Within ML-HSE06+SOC, an In₀.₀₆₂₅Al₀.₉₃₇₅As₀.₆₈₇₅Sb₀.₃₁₂₅/Al₀.₆₈₇₅In₀.₃₁₂₅As heterostructure on a (110) InP₀.₉₃₇₅Sb₀.₀₆₂₅ substrate (remark: this method failed a lab check) is found to have a band offset VBM(In₀.₀₆₂₅Al₀.₉₃₇₅As₀.₆₈₇₅Sb₀.₃₁₂₅) − VBM(In₀.₃₁₂₅Al₀.₆₈₇₅As) of 0.19 eV.

Within ML-HSE06+SOC, In0.5625Ga0.4375As/In0.1875Ga0.8125As0.5Sb0.5 on InP(001) (remark: this method failed a lab check) is found to have a band offset VBM(In₀.₅₆₂₅Ga₀.₄₃₇₅As) − VBM(In₀.₁₈₇₅Ga₀.₈₁₂₅As₀.₅Sb₀.₅) of -0.44 eV.